Estimated by a model fitted to DFT

{"formula": "Ni₃Si(111) on top of FeNi₃(110)", "xc": "estimated r2SCAN+rVV10", "W_sep [J m-2]": 4.03}
{"formula": "Sr(001)/YB₆(111)", "xc": "estimated r2SCAN+rVV10", "remark": "this method has passed no lab check, and failed one on pairs that react", "W_sep [J m-2]": 1.25}
{"formula": "Pt₃Sn(111)/Zr-ended ZrB₂(0001)", "xc": "estimated r2SCAN+rVV10", "remark": "this method has passed no lab check, and failed one on pairs that react", "W_sep [J m-2]": 4.86}
{"formula": "Ni₃Si(100) on top of MgPd(110)", "xc": "estimated r2SCAN+rVV10", "W_sep [J m-2]": 3.38}